a-Al2O3–La2O3–SiO2 (43.2 mol% Al2O3, 36.9 mol% La2O3, 19.8 mol% SiO2)
functional: an ML model of a learned potential
density: 4.46 g/cm3

amorphous Si86Sr11Sc3 oxide
functional: an ML model of a learned potential
density: 2.48 g/cm3

amorphous Si58Ta42 oxynitride with 28% N
functional: an ML model of a learned potential
density: 4.74 g/cm3

amorphous As64Sc36 oxide
functional: an ML model of a learned potential
density: 3.70 g/cm3

amorphous As65Al35 oxynitride with 12% N
functional: an ML model of a learned potential
density: 3.58 g/cm3

a-Si0.5Sc0.5O0.91N0.56
functional: an ML model of a learned potential
density: 3.29 g/cm3

a-Si0.67La0.23Ti0.1O1.21N0.45
functional: an ML model of a learned potential
density: 3.70 g/cm3

a-Si37As12Se51 (at.%)
functional: an ML model of a learned potential
density: 3.26 g/cm3

a-Si51Sb35S14 (at.%)
functional: an ML model of a learned potential
density: 4.22 g/cm3

amorphous Ge43Al25Sc25Y7 oxynitride with 26% N
functional: an ML model of a learned potential
density: 3.91 g/cm3

amorphous Ge26Se48S26
functional: an ML model of a learned potential
density: 3.35 g/cm3

amorphous Al59Si25Sc16 oxide
functional: an ML model of a learned potential
density: 2.86 g/cm3

a-Si15As11Te21S53 (at.%)
functional: an ML model of a learned potential
density: 3.01 g/cm3

a-Si16As24S60 (at.%)
functional: an ML model of a learned potential
density: 2.32 g/cm3

a-SiO2–La2O3 (70.1 mol% SiO2, 29.9 mol% La2O3)
functional: an ML model of a learned potential
density: 4.36 g/cm3

amorphous Si49Sc44Al7 oxynitride with 12% N
functional: an ML model of a learned potential
density: 3.03 g/cm3

amorphous Sb63Al37 oxide
functional: an ML model of a learned potential
density: 4.10 g/cm3

a-Ga19Ge14Te34S33 (at.%)
functional: an ML model of a learned potential
density: 4.38 g/cm3

a-Si0.5Al0.34Sc0.16O1.6N0.1
functional: an ML model of a learned potential
density: 2.68 g/cm3

a-Y0.52Si0.48O0.89N0.57
functional: an ML model of a learned potential
density: 4.22 g/cm3

a-Ga7Si6S87 (at.%)
functional: an ML model of a learned potential
density: 2.05 g/cm3

a-SiO2–Al2O3–MgO–La2O3 (79.6 mol% SiO2, 6.1 mol% Al2O3, 9.9 mol% MgO, 4.4 mol% La2O3)
functional: an ML model of a learned potential
density: 2.66 g/cm3

amorphous Si–Ti–Al–O–N (29.7 at.% Si, 3.1 at.% Ti, 1.7 at.% Al, 60.3 at.% O and 5.2 at.% N)
functional: an ML model of a learned potential
density: 2.33 g/cm3

a-Si0.57La0.32Y0.11O1.63N0.1
functional: an ML model of a learned potential
density: 4.13 g/cm3

amorphous Si61Ti28Sc11 oxynitride with 12% N
functional: an ML model of a learned potential
density: 2.85 g/cm3

amorphous Sb37Y35Al28 oxide
functional: an ML model of a learned potential
density: 4.51 g/cm3

a-Ga34Si17Se49 (at.%)
functional: an ML model of a learned potential
density: 4.20 g/cm3

amorphous Si62Y16Mg14Sc8 oxide
functional: an ML model of a learned potential
density: 2.94 g/cm3

amorphous Si58Al34Ti8 oxide
functional: an ML model of a learned potential
density: 2.39 g/cm3

a-SrO–Al2O3–Ta2O5–SiO2 (52.7 mol% SrO, 23.6 mol% Al2O3, 11.5 mol% Ta2O5, 12.2 mol% SiO2)
functional: an ML model of a learned potential
density: 4.49 g/cm3

amorphous As29Ge13Si16Se42
functional: an ML model of a learned potential
density: 3.90 g/cm3

amorphous Sr60Mg23La9Si8 oxide
functional: an ML model of a learned potential
density: 4.21 g/cm3